Neural-network predictions for possibly hypothetical materials (not first-principles results)

We ran ML-r²SCAN+rVV10 shifted to the HSE06 gap on La2NaRbBr8 [P2/m] and found that its ideal PCE at 0.5 μm absorber thickness (direct transitions only) is 0 %.
When YScBrCl2 [C2/m] is calculated with ML-r²SCAN+rVV10 shifted to the HSE06 gap, the ideal PCE at 0.5 μm absorber thickness (direct transitions only) is 27 %.
We ran ML-r²SCAN shifted to the HSE06 gap+SOC on Bi2ScNa3Se6 [C2/m] and found that its ideal PCE at 0.5 μm absorber thickness (direct transitions only) is 20 %.
We ran ML-r²SCAN+rVV10 shifted to the HSE06 gap on RhScLuCaRbCl10 [P21/c] and found that its ideal PCE at 0.5 μm absorber thickness (direct transitions only) is 1 %.
When CaNaB5O9 [P21/c] is calculated with ML-r²SCAN shifted to the HSE06 gap+SOC, the ideal PCE at 0.5 μm absorber thickness (direct transitions only) is 0 %.
When ReTlHCl6 [C2] is calculated with ML-r²SCAN+U+rVV10 shifted to the HSE06 gap, the ideal PCE at 0.5 μm absorber thickness (direct transitions only) is 5 %.
We ran ML-r²SCAN shifted to the HSE06 gap on Sr3Ca2Si2N6 [C2/c] and found that its ideal PCE at 0.5 μm absorber thickness (direct transitions only) is 2 %.
We ran ML-r²SCAN+rVV10 shifted to the HSE06 gap on C12H14Br4N2O2U [P-1] and found that its ideal PCE at 0.5 μm absorber thickness (direct transitions only) is 0 %.
We ran ML-r²SCAN shifted to the HSE06 gap on RaGeTeO6 [P-6c2] and found that its ideal PCE at 0.5 μm absorber thickness (direct transitions only) is 0 %.
When AgGeS2O8 [C2/m] is calculated with ML-r²SCAN+U shifted to the HSE06 gap, the ideal PCE at 0.5 μm absorber thickness (direct transitions only) is 0 %.
We ran ML-r²SCAN shifted to the HSE06 gap on Na3Al(PO4)2 [P-1] and found that its ideal PCE at 0.5 μm absorber thickness (direct transitions only) is 0 %.
When CoCs8O6 [P63cm] is calculated with ML-r²SCAN+U shifted to the HSE06 gap, the ideal PCE at 0.5 μm absorber thickness (direct transitions only) is 10 %.
When Bi2LaTl3Te6 [C2/m] is calculated with ML-r²SCAN+rVV10 shifted to the HSE06 gap, the ideal PCE at 0.5 μm absorber thickness (direct transitions only) is 19 %.
When NiInPuRb2I2Br6 [P21/c] is calculated with ML-r²SCAN+U+rVV10 shifted to the HSE06 gap, the ideal PCE at 0.5 μm absorber thickness (direct transitions only) is 16 %.
We ran ML-r²SCAN+rVV10 shifted to the HSE06 gap on ReICl3 [C2/m] and found that its ideal PCE at 0.5 μm absorber thickness (direct transitions only) is 21 %.
We ran ML-r²SCAN+U shifted to the HSE06 gap on Tl5Sc3Lu2Na10O20 [I222] and found that its ideal PCE at 0.5 μm absorber thickness (direct transitions only) is 5 %.
We ran ML-r²SCAN shifted to the HSE06 gap on SrTiN2 [I41/amd] and found that its ideal PCE at 0.5 μm absorber thickness (direct transitions only) is 28 %.
When RhCuSe2 [R-3m] is calculated with ML-r²SCAN shifted to the HSE06 gap, the ideal PCE at 0.5 μm absorber thickness (direct transitions only) is 11 %.
We ran ML-r²SCAN+U shifted to the HSE06 gap on CaNiO2 [Fd-3m] and found that its ideal PCE at 0.5 μm absorber thickness (direct transitions only) is 0 %.
When Cu3NbSe2S2 [Cmm2] is calculated with ML-r²SCAN shifted to the HSE06 gap, the ideal PCE at 0.5 μm absorber thickness (direct transitions only) is 4 %.
We ran ML-r²SCAN+rVV10 shifted to the HSE06 gap on Te18H20CuN6O14 [P-1] and found that its ideal PCE at 0.5 μm absorber thickness (direct transitions only) is 4 %.
We ran ML-r²SCAN+rVV10 shifted to the HSE06 gap on Cs2LaLu2TlBr4Cl8 [P-1] and found that its ideal PCE at 0.5 μm absorber thickness (direct transitions only) is 0 %.
We ran ML-r²SCAN shifted to the HSE06 gap on Cs2PoO3 [Cmc21] and found that its ideal PCE at 0.5 μm absorber thickness (direct transitions only) is 0 %.
When Se40H32N2O2 [C2] is calculated with ML-r²SCAN+rVV10 shifted to the HSE06 gap, the ideal PCE at 0.5 μm absorber thickness (direct transitions only) is 21 %.